Machine-learning estimates, not calculations

- film of Mo2B(211) [I4/mcm] on Pt(111) [Fm-3m]: ML-estimated r2SCAN+rVV10 work of interfacial separation 5.03 J/m2
- film of LaOF(100) [P4/nmm] on Ba3Nb2O8(01-12) [R-3m]: ML-estimated r2SCAN+rVV10 work of interfacial separation 1.15 J/m2
- Fm-3m HfB12(111) on R-3c InF3(0001): ML-estimated r2SCAN+rVV10 (remark: this method failed a lab check: work of separation) work of interfacial separation 1.38 J/m2
- R-3c NdAlO3(10-14) on Ia-3 Y2O3(110): ML-estimated r2SCAN+rVV10 work of interfacial separation 1.84 J/m2